# Learned estimates of DFT results for materials that may not exist (not first-principles results)

Calculations on orthorhombic Cu5Se3(001) surface (P21212, orthorhombic) with ML-r2SCAN+rVV10 yield a surface formation energy of 0.42 J/m2.